Surrogate-model predictions

Crystal  Theory  Remark  Interfacial work of separation [J m-2]
C2/c Y2SiO5(11-1) on a Fm-3m Rb2O(111) substrate  ML-predicted r2SCAN+rVV10  -  1.33
P-6m2 GaSe(0001) on P42/mnm MnF2(100)  ML-predicted r2SCAN+rVV10  -  0.24
Pm-3m HfRu(110) on a Fd-3m LaRh2(111) substrate  ML-predicted r2SCAN+rVV10  -  3.26
I4/mmm TiH2(101) on a Fm-3m Ir2P(100) substrate  ML-predicted r2SCAN+rVV10  -  4.55
F-43m GaN(111)A on a P4_2/nmc ZrO2(101) substrate  ML-predicted r2SCAN+rVV10  -  2.38
R-3c Al2O3(01-12) on a P6_3mc MgTe(10-10) substrate  ML-predicted r2SCAN+rVV10  -  0.73
Fm-3m LaS(100) on Pnma PbCl2(100)  ML-predicted r2SCAN+rVV10  this method failed a lab check: work of separation  0.82
Pm-3m BaSnO3(110) on a F-43m CdSe(110) substrate  ML-predicted r2SCAN+rVV10  -  1.18
P2_12_12_1 As2O5(100) on a Fm-3m CoO(100) substrate  ML-predicted r2SCAN+rVV10  -  1.35
Pm-3m SrHg(110) on Pm-3m VTc(110)  ML-predicted r2SCAN+rVV10  -  2.26
I-42d CuAlSe2(110) on I4/mmm BaO2(001)  ML-predicted r2SCAN+rVV10  -  0.85
R-3m RbTbS2(10-14) on a Pnma LaScO3(111) substrate  ML-predicted r2SCAN+rVV10  -  1.13
Ru(0001) in contact with YAlO3(001)  ML-predicted r2SCAN+rVV10  this method failed a lab check: a work of adhesion's change between two substrates  1.78
Pnma Pd3B(001) on C2/m Hf2Te(001)  ML-predicted r2SCAN+rVV10  -  2.03
P4/mmm FePd(101) on a R-3m B13C2(01-15) substrate  ML-predicted r2SCAN+rVV10  -  3.47
I4/mmm TiGa3(112) on a Pna2_1 MgSiN2(010) substrate  ML-predicted r2SCAN+rVV10  this method failed a lab check: work of separation  2.02
Cmcm SrSn(010) on a Fm-3m CoSi2(110) substrate  ML-predicted r2SCAN+rVV10  -  1.56
Fm-3m CoSi2(110) on a P6_3/mmc Ta2AlC(0001) substrate  ML-predicted r2SCAN+rVV10  -  4.93
Im-3m Cr(111) on Im-3m Nb(110)  ML-predicted r2SCAN+rVV10  -  3.63
Pt(111) in contact with rutile-structured TiO2(100)  ML-predicted r2SCAN+rVV10  this method failed a lab check: a work of adhesion's change between two substrates  0.7
R32 Ni3S2(10-11) on a Fm-3m ScSe(100) substrate  ML-predicted r2SCAN+rVV10  -  1.6
P6_3/mmc Mg(10-11) on a P-3m1 Ho2O2Se(01-11) substrate  ML-predicted r2SCAN+rVV10  this method failed a lab check: work of separation  1.17
Im-3m Ta(100) on a Pm-3m SmRh(100) substrate  ML-predicted r2SCAN+rVV10  -  4.87
Fd-3m YRh2(110) on Pca21 HfO2(100)  ML-predicted r2SCAN+rVV10  this method failed a lab check: work of separation  2.03
P4/nmm TmOI(001) on a Fm-3m PbS(100) substrate  ML-predicted r2SCAN+rVV10  -  0.3
Al3Sc(111) in contact with LaOBr(001)  ML-predicted r2SCAN+rVV10  this method failed a lab check: a work of adhesion's change between two substrates  0.29
Fm-3m Ag(110) on a Pm-3m HfRu(100) substrate  ML-predicted r2SCAN+rVV10  -  3.06
Pm-3m ZrIr3(110) on a P-42m AgIn5Se8(001) substrate  ML-predicted r2SCAN+rVV10  this method failed a lab check: work of separation  2.53
Im-3m Na(111) on an I4/mmm NbGa3(112) substrate  ML-predicted r2SCAN+rVV10  -  1.13
K(110) in contact with MgGa2O4(001)  ML-predicted r2SCAN+rVV10  this method failed a lab check: a work of adhesion's change between two substrates  0.59
Fm-3m Th(100) on a Pm-3m LiTl(100) substrate  ML-predicted r2SCAN+rVV10  -  2.24
P21/m ZrTe3(001) on I-4 Zr3Te(110)  ML-predicted r2SCAN+rVV10  -  2.51